crystal	space group	theory	shear modulus [GPa]
YZr7NbB9	Amm2	ML-DFT (r2SCAN)	134